Estimates, from a fitted model

Columns: ML-estimated band gap energy [eV]; ML-estimated Debye θ [kelvin]; ML-estimated coefficient of thermal conductivity [W/(m K)]; ML-estimated volume per atom [Å³]
Sm0.9Pr0.1BS3 is 2.60 302 1.30 19.93
Eu0.21Bi11.79SnO20 is 3.11 246 1.15 16.07
As0.2P0.8I3 is 2.13 104 0.69 40.1
CsTl0.21Rb0.63Cl3 is 2.85 128 0.56 34.5
La2CoIr0.95Ti0.05O6 is 0.30 325 2.61 12.37
Pb3Tl2Sr6O15 is 1.91 318 1.41 15.09
Hf6CsBI14 is 0.96 123 0.61 34.6
Tm0.75AgAl0.25Te2 is 1.19 175 0.60 28.7
Al1.8Sc0.2SiO5 is 7.91 864 7.6 9.86
HoSn6As8P is 0.46 240 6.4 24.2
Zn0.05Hg0.95S is 1.33 151 0.83 24.2
Rb1.66Fe1.27Ti6.73O16 is 2.00 491 2.07 12.67
Eu2NiO6Ti is 2.33 439 3.66 11.55
DyFe0.3Co0.7O3 (Pnma) is 1.44 454 2.96 10.89
Ba1.64Ti0.36N2 is 1.45 254 1.82 20.5
NbSnRh0.2Ir0.8 is 0.80 314 6.5 19.58